ML-r2SCAN+rVV10 with HSE06 band edges predicts that a FeNi (100) contact to lanthanum copper oxyselenide (101) (remark: this method failed a lab check) has an n-type Schottky barrier height of 1.39 eV.
ML-r2SCAN+rVV10 with HSE06 band edges gives a copper diselenide (101) contact to Cu2MgSiSe4 (010) (remark: this method failed a lab check) an n-type Schottky barrier height of 1.53 eV.
ML-r2SCAN+rVV10 with HSE06 band edges predicts that a titanium (0001) contact to bismuth niobate (010) (remark: this method failed a lab check) has an n-type Schottky barrier height of 0.64 eV.
ML-r2SCAN+rVV10 with HSE06 band edges predicts that a technetium (10-10) contact to lanthanum chromite (100) (remark: this method failed a lab check) has an n-type Schottky barrier height of 1.84 eV.
ML-r2SCAN+rVV10 with HSE06 band edges predicts that Fd-3m YIr2(111) on F-43m GaP(100) (remark: this method failed a lab check) has an n-type Schottky barrier height of 1.29 eV.
ML-r2SCAN+rVV10 with HSE06 band edges gives a titanium diantimonide (101) contact to zinc aluminate (110), coincidence cell 2 (remark: this method failed a lab check) an n-type Schottky barrier height of 2.26 eV.
ML-r2SCAN+rVV10 with HSE06 band edges predicts that a palladium monosilicide (011) contact to ceria (110) (remark: this method failed a lab check) has an n-type Schottky barrier height of 0.68 eV.
ML-r2SCAN+rVV10 with HSE06 band edges predicts that a platinum silicide (101) contact to orthorhombic tin dioxide (011) (remark: this method failed a lab check) has an n-type Schottky barrier height of -0.05 eV.
ML-r2SCAN+rVV10 with HSE06 band edges predicts that a triiron silicide (111) contact to silver aluminum telluride (110), coincidence cell 2 (remark: this method failed a lab check) has an n-type Schottky barrier height of 1.05 eV.
ML-r2SCAN+rVV10 with HSE06 band edges predicts that Fddd TiGe2(111) on P63/mmc BN(0001) (remark: this method failed a lab check) has an n-type Schottky barrier height of 3.14 eV.
ML-r2SCAN+rVV10 with HSE06 band edges gives a TmAu (100) contact to lithium niobate (11-20) (remark: this method failed a lab check; 4f levels left out) an n-type Schottky barrier height of 0.46 eV.
ML-r2SCAN+rVV10 with HSE06 band edges gives a calcium (100) contact to BaMg2P2 (0001) (remark: this method failed a lab check) an n-type Schottky barrier height of 0.08 eV.
ML-r2SCAN+rVV10 with HSE06 band edges gives a trinickel silicide (110) contact to beryllium selenide (111)A (remark: this method failed a lab check) an n-type Schottky barrier height of 1.74 eV.
ML-r2SCAN+rVV10 with HSE06 band edges gives P63/mmc C(0001) on R-3m LaSb5O12(10-14) (remark: this method failed a lab check) an n-type Schottky barrier height of 1.86 eV.
ML-r2SCAN+rVV10 with HSE06 band edges gives a niobium (110) contact to boron oxide (01-11) (remark: this method failed a lab check) an n-type Schottky barrier height of 3.12 eV.
ML-r2SCAN+rVV10 with HSE06 band edges predicts that a niobium disilicide (10-10) contact to bismuth selenide (0001) (remark: this method failed a lab check) has an n-type Schottky barrier height of -0.70 eV.
ML-r2SCAN+rVV10 with HSE06 band edges predicts that a nickel disilicide (110) contact to Sb2AsS2 (20-1) (remark: this method failed a lab check) has an n-type Schottky barrier height of 0.56 eV.
ML-r2SCAN+rVV10 with HSE06 band edges predicts that a titanium (10-10) contact to thallium antimony telluride (01-12) (remark: this method failed a lab check) has an n-type Schottky barrier height of 0.13 eV.
ML-r2SCAN+rVV10 with HSE06 band edges predicts that an AuSn (10-10) contact to zinc aluminate (100) (remark: this method failed a lab check) has an n-type Schottky barrier height of 2.12 eV.
ML-r2SCAN+rVV10 with HSE06 band edges gives Fm-3m Pt(111) on P63/mmc MgWN2(0001) (remark: this method failed a lab check) an n-type Schottky barrier height of 1.82 eV.
ML-r2SCAN+rVV10 with HSE06 band edges gives a palladium diantimonide (100) contact to beryllium oxide (10-10) (remark: this method failed a lab check) an n-type Schottky barrier height of 5.58 eV.
ML-r2SCAN+rVV10 with HSE06 band edges predicts that a nickel(II) sulfide (02-21) contact to rhombohedral lanthanum aluminate (10-14), coincidence cell 2 (remark: this method failed a lab check) has an n-type Schottky barrier height of 2.10 eV.
ML-r2SCAN+rVV10 with HSE06 band edges gives a Nb2Se3 (10-1) contact to dicalcium silicate (010) (remark: this method failed a lab check) an n-type Schottky barrier height of 3.03 eV.
ML-r2SCAN+rVV10 with HSE06 band edges gives a pentatungsten trisilicide (110) contact to cesium lead chloride (100) (remark: this method failed a lab check) an n-type Schottky barrier height of 0.88 eV.